Machine-learning estimates, not calculations

Compound; Method; Work of interfacial separation [J/m²]
P213 FeSi(110) on F-43m GaP(110); surrogate r2SCAN+rVV10; 1.9